ML-r2SCAN+rVV10 predicts that NaBaSb (F-43m) has a Young's modulus of 35 GPa.